Predictions of a model fitted to DFT for real and hypothetical materials (not calculations)

crystal  symmetry  case  theory  result
PtSb on a diamond(110) substrate  -  -  ML-r2SCAN meta-GGA  interface energy 4.3 J/m²
Zr$_{4}$RhTe  Pnma  neutral V$_\text{Rh}$, in the rhodium-rich limit  ML-r2SCAN meta-GGA  defect formation energy 3.1 eV